Machine-learning estimates, not calculations

cubic HfW₂(111)/cubic LuMg(110) junction by ML-estimated r2SCAN+rVV10 -> work of separation 3.84 J/m²